CaAl2As4 in Fddd, #70, (102) surface plane / an ML model of the study of adsorption in HSE06+D4 (starting from r²SCAN's structures) / adsorption energy ΔE_O calculated with HSE06+D4: -0.61 eV